# Output of a DFT surrogate for possibly hypothetical materials

GeSb2As6OsRu4 in Pca21 by ML-r²SCAN shifted to the HSE06 gap -> n (E ∥ c, λ = 589 nm) 4.93
hexagonal Co2AlSr6Ge3N11 in P63/m by ML-r²SCAN shifted to the HSE06 gap -> n (E ∥ c, λ = 589 nm) 2.60
orthorhombic AlCa2AsS5 in Cmc21 by ML-r²SCAN shifted to the HSE06 gap -> n (E ∥ c, λ = 589 nm) 2.77
orthorhombic RuYH5 in Cmcm by ML-r²SCAN shifted to the HSE06 gap -> n (E ∥ c, λ = 589 nm) 3.21
orthorhombic C6H5AgN2S in P212121 by ML-r²SCAN+rVV10 shifted to the HSE06 gap -> n (E ∥ c, λ = 589 nm) 1.94
LaMnSiO5 in C2/c by ML-r²SCAN shifted to the HSE06 gap -> n (E ∥ c, λ = 589 nm) 2.02
rhombohedral RhMgSc2O6 in R3 by ML-r²SCAN shifted to the HSE06 gap -> n (E ∥ c, λ = 589 nm) 2.07
Ca2GeTe4 in Ama2 by ML-r²SCAN+rVV10 shifted to the HSE06 gap -> n (E ∥ c, λ = 589 nm) 3.53